Machine-learning estimates, not calculations

zinc-blende ZnS, complex of K at the Zn position and Be at the Zn position | ML-predicted HSE06 | binding energy of the complex (Be_{Zn}^{0} + K_{Zn}^{-1} -> (Be_{Zn}–K_{Zn})^{-1}, isolated defects minus complex): 0.39 eV
tetragonal SrTiO3 (space group I4/mcm), P on Sr's site next to Ta on Ti's site | ML-HSE06 | binding energy of the complex (E_F at the CBM, isolated defects minus complex): 0.17 eV